Neural-network predictions for possibly hypothetical materials (not simulated directly)

MgNiO₄Sn in Imma; ML-r²SCAN+U; highest LO phonon frequency at Γ: 687 cm^-1
CuIn3Sb2Te2 in I-4m2; ML-r2SCAN; spin-orbit-corrected formation energy per atom: -0.29 eV/atom
Be₁₇Ca₄Cu₆Se₂ in P2/c; ML-r2SCAN; resistivity–mean free path product (ρλ): 23.7 ×10⁻¹⁶ Ω m²
CsRb₃S₂ in P-4m2; ML-r²SCAN+rVV10 shifted to the HSE06 gap; Abbe coefficient: 14.0
ilmenite-type KO₃Sb; ML-r2SCAN; Debye temperature from the first moment of the phonon density of states: 666 K
Al₂NbS₂Ti₃ in Pmmn; ML-r2SCAN (remark: probably metallic, and in good metals electrons carry most of the heat); minimum lattice thermal conductivity κ_min: 1.36 W m⁻¹ K⁻¹
Zr6Co5Ni in Immm; ML-r2SCAN; P(EF): 42 %
GeTe₂ in P4/mmm; ML-r²SCAN+rVV10; elastic modulus c11: 63 GPa